crystal	symmetry	system	method	remark	result
melt-quenched amorphous (GeO2)0.62(MgO)0.293(Sc2O3)0.087	-	-	ML-r2SCAN	a learned potential made the glass	estimated gap with tail states 3.65 eV
melt-quenched amorphous (SiO2)0.75(TiO2)0.21(MgO)0.04	-	-	ML-r²SCAN+rVV10	a learned potential made the glass	formation energy -3.03 eV/atom
Nb3Au/a-Al2O3	-	-	ML-r2SCAN	a learned potential made the glass	unrelaxed work of separation 1.72 J/m²
Pb5Ti5O14	P1	nickel-for-oxygen substitution (Ni_O)	ML-HSE06	further charges may be stable	transition level above valence band (+1/0) 0.46 eV
Sc5Si3 contact to GaN(10-10)	-	-	ML-r²SCAN with HSE06 band edges	this method failed a lab check	electron barrier 0.75 eV
AgC4PN4F2	Pbcm	-	ML-r²SCAN and HSE06	-	static permittivity 3.84
Sc2V6N7	Fm-3m	-	ML-PBEsol	-	bulk modulus 285 GPa
ZnInGaSe3S	P1	-	ML-r²SCAN and r²SCAN+rVV10	-	electronic permittivity 6.40
TiO2(110) [P42/mnm]/anti-Ruddlesden–Popper Ca4Bi2O(001) junction	-	-	ML-r²SCAN+rVV10 with HSE06 band edges	-	valence offset (film less substrate) -3.49 eV
Cs(NH3)2Cl	C2/c	-	ML-r²SCAN+rVV10	-	energy of formation -0.71 eV per atom
Mn3RhPt4	Cmmm	-	ML-r2SCAN	-	estimated band gap 0.00 eV
La3SiN	P4/mbm	-	ML-PBEsol	-	resistivity at 300 K 82 μΩ cm